Learned estimates of DFT results for known or invented materials (not simulated directly):

We ran ML-HSE06 on LaIn(PO4)2 [I-4m2] and found that its high-frequency relative permittivity is 3.09.

We ran ML-r2SCAN+rVV10 with HSE06 band edges on a PdF4(010) [Fdd2]/Sr2Ta2O7(010) [Cmcm] stack and found that its valence band offset (PdF4 relative to Sr2Ta2O7) is -1.58 eV.

We ran ML-r2SCAN+rVV10 on amorphous Sb55Lu22Zn18Al5 oxide (remark: a learned potential made the glass) and found that its per-atom formation energy is -2.08 eV per atom.

We ran ML-r2SCAN+U on Nb2MgCrO6 [P-1] and found that its E_form is -2.69 eV per atom.

When a NaTaO3/AgTa0.5Sb0.5O3 heterostructure, coherently strained to (001)-oriented SrTiO3 is calculated with an ML model of a dielectric-dependent hybrid+SOC (remark: this method failed a lab check), the valence band offset (NaTaO3 relative to AgTa0.5Sb0.5O3) is -0.66 eV.

When Ca2LaS3 [P-3m1] is calculated with ML-r2SCAN, the unscreened plasma frequency is 2.92 eV.

We ran ML-r2SCAN on a (201)-oriented surface of Ca5La4Mg4CuRh [P4/mmm] and found that its workfunction is 2.89 eV.

We ran ML-r2SCAN on a (611)-oriented surface of Sr4Sb3 [I-43d] and found that its surface energy per unit area is 0.58 J m⁻².

When a (131)-oriented surface of Bi2AlSi2 [Cmcm] is calculated with ML-r2SCAN, the workfunction is 4.27 eV.

We ran ML-r2SCAN+rVV10 on non-crystalline Sc44La20As2S34 (at.%) (remark: a learned potential made the glass) and found that its E-modulus is 69 GPa.

We ran ML-r2SCAN on Ir3Au on an amorphous SiO2 substrate (remark: a learned potential made the glass; this method failed a lab check) and found that its effective metal work function is 4.77 eV.

When the 4H-SiC(0001)/Zr3Ga2 interface is calculated with ML-r2SCAN, the interface energy is 1.41 J m⁻².

We ran ML-r2SCAN+rVV10 on VB(101) with a Fe(110) overlayer (remark: this method failed a lab check) and found that its interface separation energy is 4.64 J m⁻².

We ran ML-r2SCAN on a (102)-oriented surface of Lu2WO6 [I-42m] (from the bulk band edges) and found that its ionization energy is 7.32 eV.

We ran ML-HSE06 on RaSrNi2S4O12 [Fdd2] and found that its predicted band gap is 4.50 eV.

When amorphous TiHfO4 on a 4H-SiC substrate is calculated with ML-r2SCAN with hybrid band edges (remark: a learned potential made the glass; this method failed a lab check), the conduction band offset (TiHfO4 relative to 4H-SiC) is -0.01 eV.